Surrogate-model predictions

tetragonal Zr3Ge (100) deposited on cubic YB12 (100); ML-r2SCAN+rVV10; work of separation 4.95 J/m²
cubic ZnSe (110) deposited on trigonal CaZn2P2 (0001); ML-r2SCAN+rVV10; work of separation 0.39 J/m²
interface between Mo (110) and Mg-terminated KMgF3 (001); ML-r2SCAN+rVV10 (remark: this method failed a lab check: a work of adhesion's change between two substrates); work of separation 0.56 J/m²
hexagonal MgB2 (10-11) deposited on hexagonal YCu5 (0001); ML-r2SCAN+rVV10; work of separation 2.8 J/m²
P21/c NdS2(010) on I4mm BaSrTi2O6(110) [perovskite (100)]; ML-r2SCAN+rVV10; work of separation 1.14 J/m²
R-3m HgIn(10-14) on F-43m CdSe(100); ML-r2SCAN+rVV10 (remark: this method failed a lab check: work of separation); work of separation 0.8 J/m²
orthorhombic ZrPtGe (100) deposited on oP10-CrB4 (101); ML-r2SCAN+rVV10; work of separation 4.13 J/m²
bcc Cr (110) deposited on cubic CdSe (100); ML-r2SCAN+rVV10 (remark: this method failed a lab check: work of separation); work of separation 1.91 J/m²
P6/mmm CoSn(0001) on P-421m BaTe3(100); ML-r2SCAN+rVV10 (remark: this method failed a lab check: work of separation); work of separation 1.71 J/m²
tetragonal Sn (101) deposited on tetragonal BaWO4 (101); ML-r2SCAN+rVV10 (remark: this method failed a lab check: work of separation); work of separation 0.36 J/m²
chalcopyrite CuAlTe2 (001) deposited on cubic NaCl (100); ML-r2SCAN+rVV10; work of separation 0.12 J/m²
tetragonal YB4 (110) deposited on cubic NaBr (100); ML-r2SCAN+rVV10 (remark: this method failed a lab check: work of separation); work of separation 0.84 J/m²